Machine-learning estimates, not calculations

Within ML-estimated hybrid DFT (HSE06), copper substituting for aluminum paired with fluorine substituting for oxygen (CuAl–FO) in theta-aluminium oxide is found to have an E_bind (Cu_Al[−] + F_O[+] → (Cu_Al-F_O)[0], positive means attraction) of 1.23 eV. Within ML-predicted hybrid DFT (HSE06), Be on Hf's site next to interstitial Be in monoclinic HfO2 (space group P21/c) is found to have an E_bind (Be_Hf[2−] + Be_i[0] → (Be_Hf-Be_i)[2−], positive means attraction) of 1.15 eV.